Machine-learning estimates, not calculations

polar orthorhombic HfO2, nearest-neighbour configuration of F occupying one O site and the In-on-Hf substitution; ML-predicted HSE06; binding energy with the Fermi level at the conduction band's bottom: 0.71 eV
theta-Al2O3, substitutional Cu on the Al site and one C atom in place of a host O atom side by side; ML-HSE06; binding energy (positive if they attract) (C_O(+1) + Cu_Al(-1) → C_O–Cu_Al(0)): 2.87 eV